{"compound": "orthorhombic Ga5Ir2Y", "space_group": "#71", "system": "neutral vacancy on the Ir sublattice (V_Ir), iridium-rich environment", "method": "ML-r²SCAN", "defect formation energy [eV]": 1.63}
{"compound": "monoclinic digallium tritelluride", "space_group": "#9", "system": "neutral vacancy on the Ga sublattice (V_Ga), gallium-rich environment", "method": "ML-r2SCAN+rVV10", "defect formation energy [eV]": 1.99}
{"compound": "trigonal Tm2LiPS2", "space_group": "#164", "system": "neutral vacancy on the S sublattice (V_S), sulfur-rich environment", "method": "ML-r2SCAN+rVV10", "defect formation energy [eV]": 4.60}
{"compound": "monoclinic Sr2Ba3S4", "space_group": "#12", "system": "neutral vacancy on the Sr sublattice (V_Sr), strontium-rich environment", "method": "ML-r2SCAN+rVV10", "defect formation energy [eV]": 1.65}
{"compound": "cubic AlIn3As4", "space_group": "#215", "system": "neutral vacancy on the Al sublattice (V_Al), aluminum-rich environment", "method": "ML-r²SCAN", "defect formation energy [eV]": 4.32}
{"compound": "hexagonal BaCoSeO3F2", "space_group": "#176", "system": "neutral vacancy on the O sublattice (V_O), oxygen-rich environment", "method": "ML-r2SCAN+U", "defect formation energy [eV]": 3.11}
{"compound": "tetragonal TaBi4O8Cl", "space_group": "#123", "system": "neutral vacancy on the Ta sublattice (V_Ta), tantalum-rich environment", "method": "ML-r²SCAN", "defect formation energy [eV]": 14.70}
{"compound": "monoclinic Nb2CdCaO7", "space_group": "#14", "system": "neutral vacancy on the O sublattice (V_O), oxygen-rich environment", "method": "ML-r²SCAN", "defect formation energy [eV]": 4.96}
{"compound": "orthorhombic lanthanum gallate", "space_group": "#62", "system": "neutral vacancy on the La sublattice (V_La), lanthanum-rich environment", "method": "ML-r²SCAN", "defect formation energy [eV]": 13.53}
{"compound": "hexagonal Ti4ScN3", "space_group": "#194", "system": "neutral vacancy on the Sc sublattice (V_Sc), scandium-rich environment", "method": "ML-r²SCAN", "defect formation energy [eV]": 3.63}
{"compound": "orthorhombic TiZr5Hf6Ba12O36", "space_group": "#47", "system": "neutral vacancy on the Hf sublattice (V_Hf), hafnium-rich environment", "method": "ML-r2SCAN+U", "defect formation energy [eV]": 15.75}
{"compound": "orthorhombic AmCuCs2Te4", "space_group": "#70", "system": "neutral vacancy on the Cu sublattice (V_Cu), copper-rich environment", "method": "ML-r2SCAN+rVV10", "defect formation energy [eV]": 0.98}
{"compound": "trigonal Zr3MgLi4As6", "space_group": "#156", "system": "neutral vacancy on the As sublattice (V_As), arsenic-rich environment", "method": "ML-r²SCAN", "defect formation energy [eV]": 2.85}
{"compound": "Y2Pd4ZnGa3", "space_group": "P-4m2", "system": "neutral Y vacancy, Y-rich", "method": "ML-r²SCAN", "defect formation energy [eV]": 3.62}
{"compound": "orthorhombic Sc4CPt5", "space_group": "#62", "system": "neutral vacancy on the Sc sublattice (V_Sc), scandium-rich environment", "method": "ML-r²SCAN", "defect formation energy [eV]": 3.36}
{"compound": "hexagonal Hf9Ti2Si3Sn3Te3", "space_group": "#194", "system": "neutral vacancy on the Sn sublattice (V_Sn), tin-rich environment", "method": "ML-r²SCAN", "defect formation energy [eV]": 3.11}